{"compound": "orthorhombic Y₃RuO₆", "space_group": "Cmc2₁", "method": "ML-r2SCAN+U", "spacing of the two lowest conduction bands in the spin channel of the CBM [eV]": 0.02}